Machine-learning estimates for materials that may not exist

## C$_{24}$H$_{20}$Cl$_{2}$N$_{4}$ (P-1), Va$_\text{N}$, optimal growth conditions for forming the defect
ML-r2SCAN+rVV10 with HSE06 band edges results
remark: further charges may be stable
midgap formation energy: 1.44 eV

## Fr3Bi2Br9 (P-3m1), Br vacancy, in the growth that favours it most
ML-r2SCAN+rVV10 with HSE06 band edges results
remark: further charges may be stable
midgap formation energy: 0.75 eV

## Sc$_{2}$AlN$_{3}$ (P6$_{3}$/mmc), Bi$_\text{N}$, optimal growth conditions for forming the defect
ML-r2SCAN with HSE06 band edges results
remark: further charges may be stable
midgap formation energy: 5.87 eV

## ZnInAlO$_{4}$ (Cmcm), Cl$_\text{i}$
an ML model of the study of a defect (r2SCAN, against HSE06's band edges, with one trapped carrier's self-interaction removed) results
remark: further charges may be stable
ΔH$_{f}$ of the defect at E$_{F}$ = E$_{VBM}$ + E$_{g}$/2 in its most favorable growth limit: 4.50 eV

## BeIr$_{2}$Se$_{4}$ (Fd-3m), Ir$_\text{Be}$, optimal growth conditions for forming the defect
ML-r2SCAN+rVV10 with HSE06 band edges results
remark: further charges may be stable
midgap formation energy: 1.13 eV

## CdZnTe2 (R3m), I on Te's site, in the growth that favours it most
ML-r2SCAN+rVV10 with HSE06 band edges results
remark: further charges may be stable
midgap formation energy: 0.43 eV

## CaBr$_{2}$·6H$_{2}$O (P321), Th$_\text{Ca}$, optimal growth conditions for forming the defect
ML-r2SCAN+rVV10 with HSE06 band edges results
remark: further charges may be stable
midgap formation energy: 2.57 eV

## SrCa$_{2}$P$_{2}$ (P-3m1), Tb$_\text{Ca}$, optimal growth conditions for forming the defect
ML-r2SCAN+rVV10 with HSE06 band edges results
remark: further charges may be stable
midgap formation energy: 0.03 eV